ML estimates for known or invented materials.

With ML-r²SCAN, quasi-harmonic to first order, we obtain for triclinic ZnFe10Co5Ag2 in P1, #1 a mean linear thermal expansion at 300 K by r2SCAN of 12.2 10⁻⁶/K. With ML-r²SCAN, quasi-harmonic to first order, we obtain for orthorhombic MnFe4CoSi2 in Pmm2, #25 a mean linear thermal expansion at 300 K by r2SCAN of 11.8 10⁻⁶/K. Calculations on FeCoRh in P3m1 with ML-r²SCAN, quasi-harmonic to first order yield a mean linear thermal expansion at 300 K by r2SCAN of 10.4 10⁻⁶/K. With ML-r²SCAN, quasi-harmonic to first order, we obtain for cubic Sc2LaS4 in Fd-3m, #227 a mean linear thermal expansion at 300 K by r2SCAN of 10.0 10⁻⁶/K. Calculations on Nd3BiO6 in Ia-3 with ML-r²SCAN, quasi-harmonic to first order yield a mean linear thermal expansion at 300 K by r2SCAN of 7.7 10⁻⁶/K. Calculations on BaCo4Ge6 in P-62m with ML-r²SCAN, quasi-harmonic to first order yield a mean linear thermal expansion at 300 K by r2SCAN of 12.4 10⁻⁶/K. With ML-r2SCAN, we obtain for Ga3Bi3Rh2 in C2/m a mean linear thermal expansion at 300 K of 13.6 ppm/K. With ML-r²SCAN, quasi-harmonic to first order, we obtain for tetragonal Fe3CuAl4 in P4/mmm, #123 a mean linear thermal expansion at 300 K by r2SCAN of 11.7 10⁻⁶/K. With ML-r²SCAN, quasi-harmonic to first order, we obtain for Y3InN4 in Pm a mean linear thermal expansion at 300 K by r2SCAN of 6.8 10⁻⁶/K. Calculations on monoclinic Ba3La2Cu2PtO10 in C2/m, #12 with ML-r2SCAN yield a mean linear thermal expansion at 300 K of 11.3 ppm/K. Calculations on orthorhombic Ru2FeC4 in Ibam, #72 with ML-r2SCAN yield a mean linear thermal expansion at 300 K of 5.4 ppm/K. Calculations on orthorhombic Na2MnCuS3 in C222_1, #20 with ML-r²SCAN, quasi-harmonic to first order yield a mean linear thermal expansion at 300 K by r2SCAN of 22.8 10⁻⁶/K. With ML-r2SCAN, we obtain for orthorhombic ZnBAlO4 in Imma, #74 a mean linear thermal expansion at 300 K of 5.5 ppm/K. Calculations on cubic Ti2MoAl in Fm-3m, #225 with ML-r²SCAN, quasi-harmonic to first order yield a mean linear thermal expansion at 300 K by r2SCAN of 7.2 10⁻⁶/K. Calculations on cubic Li7USb4Au4 in F-43m, #216 with ML-r²SCAN, quasi-harmonic to first order yield a mean linear thermal expansion at 300 K by r2SCAN of 23.2 10⁻⁶/K. With ML-r²SCAN, quasi-harmonic to first order, we obtain for tetragonal LaCoNiAs2 in P4/nmm, #129 a mean linear thermal expansion at 300 K by r2SCAN of 13.2 10⁻⁶/K.